Surrogate-model predictions

With estimated r²SCAN, we obtain for Ca migration by the interstitial mechanism in Cu2O (Pn-3m) (cuprite, charge +2) a migration barrier of 0.32 eV. Calculations on C on Hf's site next to interstitial N in HfZrO4 (Pc) (an ordered alloy) with ML-predicted HSE06 (remark: shallow levels aren't counted) yield a charge-state transition level (5+/3+) referenced to the VBM of 1.01 eV.